Estimated by a model fitted to DFT

## monoclinic hafnium(IV) oxide, complex formed by the N interstitial and the Cu interstitial
ML-estimated HSE06 results
binding energy E_b (Cu_i• + N_i× → (Cu_i-N_i)•, energy released on pairing): 0.82 eV

## monoclinic gallium sesquioxide, complex formed by S at the O position and Cu at the Ga position
ML-estimated HSE06 results
binding energy E_b (Cu_Ga× + S_O•••• → (Cu_Ga-S_O)••••, energy released on pairing): 3.2 eV

## 4H-carborundum, complex formed by Co at the Si position and As at the Si position
estimated HSE06 results
binding energy E_b (neutral pair from neutral constituents, energy released on pairing): 2.41 eV

## CuAu-I ordered InGaAs2 in P-4m2, Sn on Ga's site next to interstitial As, an ordered alloy
ML-predicted HSE06 results
binding energy E_b (neutral pair from neutral constituents, energy released on pairing): -0.12 eV